# Neural-network predictions for materials that may not exist (not calculations)

According to ML-HSE06 + SOC, the interface of Ge<sub>0.78125</sub>Si<sub>0.21875</sub> with zinc selenide (substrate: Si<sub>0.9375</sub>Sn<sub>0.0625</sub>(001)) (remark: this method failed a lab check) has a conduction band offset ΔE<sub>c</sub> (positive if lower in Si<sub>0.21875</sub>Ge<sub>0.78125</sub>) of -0.02 eV. According to ML-HSE06, As2 Cu2 Ni3 Pd1 in Amm2, No. 38 has an estimated bandgap energy of 0.00 eV. At the ML-r²SCAN level, a copper dialuminide contact on gallium nitride (000-1) shows an interfacial energy γ of -0.55 J m-2. At the ML-r²SCAN level, the Va<sub>In</sub><sup>0</sup> defect in Cd6 In1 Sr2 in Cmcm, No. 63 (In-rich) shows a defect formation energy of 1.14 eV. At the ML-r²SCAN level, amorphous Lu51Hf30Zr19 oxide (remark: a learned potential made the glass) shows a total dielectric constant (electronic + ionic) of 18.0. At the ML-HSE06 level, Ag1 Cr3 Se5 in I23, No. 197 shows an estimated bandgap energy of 0.74 eV. At the ML-r2SCAN+rVV10 level, the Va<sub>Sb</sub><sup>0</sup> defect in Al6 S15 Sb2 Zn3 in Pm, No. 6 (Sb-rich) shows a defect formation energy of 2.58 eV. According to ML-r²SCAN, Al1 Li1 S4 Zn2 in P-1, No. 2 has an optical dielectric constant of 4.63. At the ML-RPBE level, the (102) surface of In2 Pt9 Y1 in P4/mmm, No. 123 shows an OH adsorption energy (RPBE) of -0.06 eV. According to ML-r²SCAN, Ba1 Ga5 Pd3 Sc3 Zn1 in P-3m1, No. 164 has a Drude plasma energy ħΩ_p of 3.35 eV. According to ML-r²SCAN, As6 Ba1 in P2<sub>1</sub>/m, No. 11 has an estimated bandgap energy of 0.50 eV. At the ML-r2SCAN+rVV10 level, Nb<sub>3</sub>B<sub>2</sub>(100)/manganese sulfide (100) (remark: this method failed a lab check) shows an ideal work of separation of 2.51 J m-2. According to ML-r²SCAN, CaZr/a-HfO<sub>2</sub>, interfacial oxygen 2 nm⁻² (remark: a learned potential made the glass; this method failed a lab check) has a WF_eff of 3.31 eV. According to ML-r²SCAN, Cu2 S3 Si1 in Cc, No. 9 has a modulus of rigidity of 40.1 GPa. According to ML-r2SCAN+rVV10 with HSE06 band edges, ML tungsten diselenide in contact with niobium nitride (100) (remark: this method failed a lab check) has a Schottky barrier height for electrons of 0.32 eV. According to ML-r2SCAN with HSE06's shift, amorphous Al51Ti35Si14 oxide (remark: a learned potential made the glass; this method failed a lab check) has an estimated Tauc gap of 4.34 eV. At the ML-r²SCAN level, Ga1 N5 Sr6 in P6<sub>3</sub>/mcm, No. 193 shows a hole mass of 3.4 m_0. At the ML model of the study of adsorption in HSE06+D4 (starting from r2SCAN's structures) level, the (100) surface of MoO2 in Pnma shows a H adsorption energy (HSE06+D4) of -0.74 eV. At the ML-r2SCAN with HSE06's shift level, amorphous La22Sb32Y46 (remark: a learned potential made the glass; this method failed a lab check) shows an estimated Tauc gap of 2.29 eV. According to ML-r2SCAN+rVV10, amorphous Al<sub>0.69</sub>Ti<sub>0.31</sub>O<sub>1.655</sub> (remark: a learned potential made the glass) has a formation energy relative to the pure elements of -3.26 eV per atom. According to ML-r2SCAN+rVV10, Bi<sub>48</sub>Ge<sub>25</sub>Sn<sub>27</sub> glass (remark: a learned potential made the glass) has a formation energy relative to the pure elements of 0.14 eV per atom. According to an ML model of the study of adsorption in HSE06+D4 (starting from r2SCAN's structures), the (211) surface of Mg1 Mn2 Sn1 in Fm-3m, No. 225 has a ΔE<sub>ads</sub>(HCOO) at the HSE06-D4 level of -2.98 eV. At the ML-HSE06 level, Ce1 F12 Fr2 Li1 Rb1 Si1 in P312, No. 149 shows an estimated bandgap energy of 4.76 eV. According to ML-r²SCAN, V<sub>3</sub>Al/a-ZrO<sub>2</sub> (remark: a learned potential made the glass; this method failed a lab check) has a WF_eff of 3.90 eV.